Estimated by a model fitted to DFT

surrogate r2SCAN+rVV10 predicts that hexagonal Lu (10-10)/cubic PaAs (100) has a work of interfacial separation of 2.36 J/m^2.
surrogate r2SCAN+rVV10 gives P-6m2 WC(10-10) on P63/mmc Pt2B(10-10) a work of interfacial separation of 3.79 J/m^2.
surrogate r2SCAN+rVV10 predicts that cubic CsCl (110)/cubic CuI (110) has a work of interfacial separation of 0.28 J/m^2.
surrogate r2SCAN+rVV10 gives tetragonal Mo2B (001)/orthorhombic ScGe (111) a work of interfacial separation of 3.48 J/m^2.
surrogate r2SCAN+rVV10 predicts that orthorhombic BaPd (010)/rhombohedral B6As (10-11) (remark: this method failed a lab check: work of separation) has a work of interfacial separation of 1.67 J/m^2.
surrogate r2SCAN+rVV10 predicts that cubic ZrN (100)/orthorhombic Rb2P3 (001) (remark: this method failed a lab check: work of separation) has a work of interfacial separation of 0.3 J/m^2.
surrogate r2SCAN+rVV10 predicts that Pm-3m LaCd(110) on C2/m Al2O3(100) (remark: this method failed a lab check: work of separation) has a work of interfacial separation of 0.87 J/m^2.
surrogate r2SCAN+rVV10 predicts that trigonal ZrTe2 (0001)/orthorhombic Ta3N5 (001) (remark: this method failed a lab check: work of separation) has a work of interfacial separation of 0.59 J/m^2.
surrogate r2SCAN+rVV10 predicts that Pnma PtGe(001) on I41/amd GdVO4(110) (remark: this method failed a lab check: work of separation) has a work of interfacial separation of 0.86 J/m^2.
surrogate r2SCAN+rVV10 gives Re(0001) on CaWO4(001) (scheelite structure) (remark: this method failed a lab check: a work of adhesion's change between two substrates) a work of separation (WoS) of 0.94 J/m^2.
surrogate r2SCAN+rVV10 predicts that monoclinic Cu6Sn5 (100)/cubic YZn (110) has a work of interfacial separation of 2.4 J/m^2.
surrogate r2SCAN+rVV10 gives Sr (111)/Li2SiO3 (100) (remark: this method failed a lab check: a work of adhesion's change between two substrates) a work of separation (WoS) of 0.42 J/m^2.